Machine-learning estimates, not calculations

## HfO₂ [Pca2₁], Mn atom occupying a Hf lattice site adjacent to a Sr atom occupying a Hf lattice site
surrogate hybrid DFT (HSE06) results
pairing energy ((Mn_Hf–Sr_Hf)¹⁻ formed from Mn_Hf¹⁺ + Sr_Hf²⁻, positive if bound): 0.73 eV